Calculated results with some random noise added

According to approximate DFT-HSE06, As on Si's site next to interstitial F in diamond cubic Si in Fd-3m has a binding energy (positive if they attract) (Fermi level at the conduction band's bottom) of 0.68 eV.

According to approximate DFT-HSE06, a complex of a substitutional F impurity at the O site and an O vacancy in rutile germania in #136 has a binding energy (positive if they attract) (Fermi level at the conduction band's bottom) of 0.49 eV.

According to approximate DFT-HSE06, a complex of an O vacancy and an interstitial H atom in rutile titanium dioxide (remark: sensitive to the host's soft mode; the atom fills the vacancy) has a binding energy (positive if they attract) (v_O(0) + H_i(0) → v_O–H_i(0)) of 0.83 eV.

At the approximate DFT-HSE06 level, a complex of a substitutional Al impurity at the Y site and a substitutional N impurity at the O site in cubic yttria in #206 shows a binding energy (positive if they attract) (between neutral defects) of 0.34 eV.